Estimates, from a fitted model

# ML-estimated fundamental gap [eV]; ML-estimated Debye characteristic temperature [kelvin]; ML-estimated heat conductivity [W/mK]; ML-estimated tensile modulus [gigapascals]
La₆Gd₂S₃Mo₄O₃₀ = 3.59 348 1.87 90
CsTe₃HgSb [No. 63] = 1.00 109 0.335 23
Al2Ag2Bi2S3Br0.1Cl7.9 = 2.15 174 0.410 26
In₀.₉Ni₀.₁OsO₄ = 0.60 445 7.7 200
Sr₂GdInTe₅ [No. 36] = 1.41 176 0.68 43
Br2O3 [P212121] = 3.04 185 2.00 25
ZnMo₀.₁₉W₀.₈₁O₄ [No. 13] = 3.41 377 2.83 140
Sr2Ti0.9Nb0.1O4 = 3.19 494 2.51 190
Cu₃S₇SiZr = 1.78 313 1.18 69
Y₂SeO₂ = 3.69 415 8.2 160
Ba2LaCl7 = 6.90 218 0.86 38
CuInTe₁.₉O₀.₁ [No. 122] = 0.89 194 2.89 52
NdV₂ScO₈ = 3.40 440 5.5 130
Co₁.₈₈Zn₀.₁₂O₃ = 1.41 573 9.7 220
Cs₄Sn₀.₉₈Pd₀.₀₂O₄ [No. 2] = 2.90 158 0.73 27
La₂VMnS₀.₅O₅.₅ = 0.92 391 2.25 140